Estimates, from a fitted model

For each compound: ML-estimated elastic constant C33 [GPa]; ML-estimated formation enthalpy [eV/atom]; ML-estimated melting temperature [K]; ML-estimated Debye temperature [K]; ML-estimated average atomic volume [Å³]
Cs₃MnCl₅ is 31.2 -2.1 814 158 34
CdPt3 is 261 -0.21 1654 233 15.7
Mg₅P₃O₁₂F is 212 -3.1 1732 670 10.9
SrClBr is 56 -2.7 1027 213 29
TeO1.84S0.16 is 69 -1.1 884 236 15.6
germanium carbide (GeC) is 405 0.12 2030 741 11.9
BaSi₃ is 82 -0.35 1277 337 23
Ge2S5O is 35.9 -0.53 674 228 24